All results below come from a machine-learned surrogate that estimates what the named method would give; none is a calculation or measurement. Some random noise has been added.

Here the binding energy (positive if they attract) (between neutral defects) for the C–Si complex (C_i–Si_B) in boron nitride (BN) (F-43m) is given by surrogate HSE06 as about 2.4 eV.
With surrogate HSE06, the E_bind (neutral pair from neutral constituents, positive means attraction) for a substitutional W impurity at the Ti site paired with a Pt interstitial in anatase (titanium dioxide) is 2.2 eV.
In this work, the association energy (neutral pair from neutral constituents, positive means attraction) for the tellurium-indium pair (Te_As–In_B) in zincblende BAs at the surrogate HSE06 level is 0.4 eV.
For a Zn-on-Ca substitution neighboring a B interstitial defect in cubic calcium fluoride, the surrogate HSE06 binding energy for neutral pair from neutral constituents (energy released on pairing) is 3.6 eV.
The surrogate HSE06 value of the binding energy Eb (neutral defects, positive = bound) for magnesium on the tungsten site adjacent to chromium at an interstitial site (Mg_W–Cr_i) in 2H-WSe2 (#194) is 2.1 eV.
What does surrogate HSE06 give for the binding energy (positive if they attract) (between neutral defects) of Cl on O's site next to interstitial Pd in Si2N2O (Cmc21)? 0.4 eV.
Applied to the nearest-neighbour pair of one platinum atom adsorbed on the sheet and the fluorine-on-Se substitution in 1L-MoSe2 (remark: all defects neutral), surrogate HSE06 gives the binding energy as 1.96 eV.
Turning to Bi on Al's site next to Bi on N's site in wurtzite AlN (P63mc), the surrogate HSE06 E$_{bind}$ for neutral defects (positive means attraction) amounts to 0.6 eV.
Our surrogate HSE06 estimate of the binding energy (positive if they attract) (between neutral defects) for a defect pair of a vanadium interstitial defect and a substitutional Sr impurity at the Si site in zinc blende carborundum is 3.1 eV.
